Surrogate-model predictions

bcc Cs(110) deposited on α-Ti3SiC2(0001) by estimated r2SCAN+rVV10 → separation work 1.14 J/m2
Y2Si2O7(110)–Au(001) interface by estimated r2SCAN+rVV10 (remark: this method failed a lab check: a work of adhesion's change between two substrates) → ideal work of separation (W_sep) 0.73 J/m2
YF3(010)–Bi(0001) interface by estimated r2SCAN+rVV10 (remark: this method failed a lab check: a work of adhesion's change between two substrates) → ideal work of separation (W_sep) 0.21 J/m2
pyrite-type PdAs2(110) deposited on cubic CoCr2O4(110) by estimated r2SCAN+rVV10 (remark: this method failed a lab check: work of separation) → separation work 1.43 J/m2
Pd2Si(0001)–Pt(111) interface by estimated r2SCAN+rVV10 (remark: this method has passed no lab check, and failed one on pairs that react) → ideal work of separation (W_sep) 3.52 J/m2
Immm V3B4(001) on P63/mmc MoTe2(0001) by estimated r2SCAN+rVV10 (remark: this method failed a lab check: work of separation) → separation work 1.79 J/m2
I4/m Nb4N5(100) on I4/mcm CuAl2(110) by estimated r2SCAN+rVV10 → separation work 1.99 J/m2
hexagonal Pd2Ge(10-10) deposited on trigonal SrMg2Bi2(10-11) by estimated r2SCAN+rVV10 (remark: this method failed a lab check: work of separation) → separation work 1.42 J/m2
D019 Ti3Al(0001) deposited on rhombohedral PdCoO2(0001) by estimated r2SCAN+rVV10 → separation work 6.59 J/m2
Pm-3m YAg(100) on R3m InSe(0001) by estimated r2SCAN+rVV10 (remark: this method failed a lab check: work of separation) → separation work 2.48 J/m2
Co2Si-type Ni2Ge(101) deposited on orthorhombic InS(010) by estimated r2SCAN+rVV10 (remark: this method failed a lab check: work of separation) → separation work 1.78 J/m2
rhombohedral perovskite LaCuO3(01-12) deposited on tetragonal AlInP2(100) [zincblende (110)] by estimated r2SCAN+rVV10 (remark: this method failed a lab check: work of separation) → separation work 3.7 J/m2
cubic RuAl(100) deposited on orthorhombic PdSi(101) by estimated r2SCAN+rVV10 → separation work 4.52 J/m2
hexagonal AuSn(0001) deposited on orthorhombic Ni2Si(101) by estimated r2SCAN+rVV10 → separation work 2.4 J/m2
V2O5(001)–Sr(111) interface by estimated r2SCAN+rVV10 (remark: this method failed a lab check: a work of adhesion's change between two substrates) → ideal work of separation (W_sep) 3.15 J/m2
hexagonal YCu5(0001) deposited on orthorhombic LaAsTe(101) by estimated r2SCAN+rVV10 (remark: this method failed a lab check: work of separation) → separation work 1.54 J/m2